Approximate values from a learned model (not simulated directly)

crystal	space group	system	theory	remark	result
Pt (001)/LaPO4 (001) interface	-	-	ML-r2SCAN+rVV10 with HSE06 band edges	-	Schottky barrier to the conduction band 4.17 eV
La3Mn7Nb3Si5C3	Cmcm, No. 63	-	ML-r²SCAN	-	formation enthalpy -0.48 eV per atom
Ge/Al0.75Ga0.25As interface grown on GaAs(001)	-	-	ML-HSE06 + spin-orbit coupling	this method failed a lab check	ΔE_v (Ge relative to Al0.75Ga0.25As) 1.07 eV
ZnCd7Ge3TeS13	R3m, No. 160	-	ML-r²SCAN	-	κ_L (avg., isotopically pure, 300 K, r2SCAN-BTE) 1.76 W/(m·K)
Rb2LiNbS4	P-1, No. 2	300 K	ML-r2SCAN+rVV10	-	monoisotopic lattice thermal conductivity 0.52 W/(m·K)
Gd3CuSiS7	P63, No. 173	-	ML-r²SCAN	without LO-TO splitting	ω_max(Γ) 546 cm-1
RbBr (100) with a NdPt2 (111) overlayer	-	-	ML-r2SCAN+rVV10	this method failed a lab check	ideal work of separation (W_sep) 0.58 J/m^2
CaCe2PN5	I4/mcm, No. 140	-	ML-r²SCAN	-	bulk modulus 162 GPa
Ca2Zr7O16	R-3	Al on Zr's site	ML-HSE06	further charges may be stable	charge-state transition level (0/−) referenced to the VBM 0.95 eV
InAlAs2 (110)–Pt2Ge interface	-	-	ML-r²SCAN	-	areal energy density of the interface 0.26 J/m^2
BiSb3Te6	Pm, No. 6	-	ML-r2SCAN+rVV10	-	κ_L (avg., isotopically pure, 300 K, r2SCAN-BTE) 1.14 W/(m·K)
non-crystalline ZnO–SiO2–In2O3 (76 mol% ZnO, 19.8 mol% SiO2, 4.2 mol% In2O3)	-	-	ML-r²SCAN	a learned potential made the glass	static relative permittivity ε_r 10.9
CrRhAsO6	P-31c, No. 163	-	ML-r2SCAN+U	-	bulk modulus 219 GPa
SrSb2Te4	I-42d, No. 122	(001)-oriented surface	ML-r²SCAN	-	ionisation energy 5.17 eV
CuAu (101)/Li2SiO3 (100) interface	-	-	ML-r2SCAN+rVV10 with HSE06 band edges	-	Schottky barrier to the conduction band 3.85 eV
RbCu2VS4	Ama2, No. 40	N_{S} defect	ML-DD-RSH-CAM	further charges may be stable	charge-state transition level (0/−) referenced to the VBM 1.38 eV
Ba2GaReO6	P-31m, No. 162	-	ML-r²SCAN	-	formation enthalpy -2.43 eV per atom
YScO3	P21212	(102) surface	ML-r²SCAN	-	surface energy γ 1.48 J/m^2
BaAu2P4 (001) on GeF2 (101)	-	-	ML-r2SCAN+rVV10 with HSE06 band edges	-	ΔE_v (BaAu2P4 relative to GeF2) 2.31 eV
Pm-3m ScPt(110) on P-4m2 AlInAs2(100) [zincblende (110)]	-	-	ML-r2SCAN+rVV10	this method failed a lab check	ideal work of separation (W_sep) 1.83 J/m^2
Zn8B5N10I	Imma, No. 74	V_{N} defect	ML-r2SCAN with HSE06 band edges	further charges may be stable	charge-state transition level (+/0) referenced to the VBM 2.73 eV
Pbam Ru5Si3(010) on Fm-3m RbF(100), fit 2	-	-	ML-r2SCAN+rVV10 with HSE06 band edges	this method failed a lab check	Schottky barrier to the conduction band 2.43 eV
Na3Li3Gd4Y2Te12	P21, No. 4	-	ML-HSE06	-	predicted E_g 1.74 eV
amorphous Au53Ge21Zn18Sr8 oxide	-	-	ML-r²SCAN	a learned potential made the glass	static relative permittivity ε_r 12.7